Estimates for ideal, clean interfaces

Formula  Method  Remark  Result
P4/mmm FePt(101) on P212121 BeO2H2(011)  ML-predicted r²SCAN+rVV10  this method failed a lab check: work of separation  interface separation energy 0.64 J/m2
Pnma NiSi(011) on Cmmm Ta5B6(010)  ML-predicted r²SCAN+rVV10  -  interface separation energy 3.81 J/m2
B1 NdS (100)/orthorhombic Sb2Se3 (101) stack  ML-predicted r²SCAN+rVV10  this method failed a lab check: work of separation  interface separation energy 0.86 J/m2
hexagonal YGa2 (10-11)/trigonal Ag2F (01-11) stack  ML-predicted r²SCAN+rVV10  -  interface separation energy 2.05 J/m2
Fm-3m PaAs(100) on I41/amd BaCu2O2(001)  ML-predicted r²SCAN+rVV10  this method failed a lab check: work of separation  interface separation energy 2.31 J/m2
Ca (001)/CoSi2 (111) (fluorite structure) interface  ML-predicted r²SCAN+rVV10  this method has passed no lab check, and failed one on pairs that react  work of interfacial separation per unit area 2.57 J/m2
CrB-type TaB (001)/tetragonal MgF2 (100) stack  ML-predicted r²SCAN+rVV10  this method failed a lab check: work of separation  interface separation energy 1.12 J/m2
WC-type ZrTe (10-11)/hexagonal Ta2AlC (0001) stack  ML-predicted r²SCAN+rVV10  -  interface separation energy 3.47 J/m2
Pm-3m ScPd3(111) on Fm-3m Co2MnGe(100)  ML-predicted r²SCAN+rVV10  -  interface separation energy 3.86 J/m2
monoclinic Pt3Si (10-1)/B1 HoS (100) stack  ML-predicted r²SCAN+rVV10  -  interface separation energy 2.25 J/m2
Sb (0001)/LaPO4 (001) (monazite structure) interface  ML-predicted r²SCAN+rVV10  this method failed a lab check: a work of adhesion's change between two substrates  work of interfacial separation per unit area 0.32 J/m2
tetragonal SrGa4 (103)/cubic ScPt3 (100) stack  ML-predicted r²SCAN+rVV10  -  interface separation energy 3.25 J/m2